Estimates, from a fitted model

For each compound: ML-estimated band-gap energy [eV]; ML-estimated melting point T_m [K]; ML-estimated energy of formation [eV per atom]; ML-estimated bulk modulus [GPa]
AlIn13Bi6S30 = 1.63, 1154, -0.62, 37.8
Rb0.92K0.08CdAs = 0.44, 1064, -0.49, 27.9
CuMoSe4 = 0.92, 1002, -0.39, 32.9
EuBW2O9 = 3.45, 1422, -2.6, 100
AlVP3S7 = 1.53, 883, -0.65, 23.5
Cu7GeS5I [F-43m, no. 216] = 1.78, 1203, -0.34, 72
Tm2.25Ho0.75Mg0.5SiS7 [P6_3, no. 173] = 2.62, 1574, -1.9, 74
CdAs4S8 = 2.13, 714, -0.23, 21.2